# Learned estimates of DFT results for real and hypothetical materials (not first-principles results)

- Ag2MgSiSe3S (space group Cm, #8): ML-r2SCAN conduction-band polaron mass 0.21 m_0
- ordered In0.875Al0.125As (space group F-43m, #216): ML-r2SCAN and r2SCAN+rVV10 maximum polar-mode LO frequency ωLO 325 cm⁻¹
- NbMgInSn (space group Pmmm, #47): ML-r2SCAN interband ε2 at 2 eV 18
- YCo2Ge2Pd6Pt4 (space group R3m, #160): ML-r2SCAN reflectance (λ = 650 nm) 59 %